Crystal	Space group	Method	K_0 [GPa]
PbCu2S3	Cmc2_1	ML-DFT (r2SCAN)	66
Ce3Si4	P-62c	ML-DFT (r2SCAN)	72
Fe2PbV3(AsO4)6	P1	ML-r2SCAN+U	100
Co21Cu6Ga25P2	R-3m	ML-DFT (r2SCAN)	158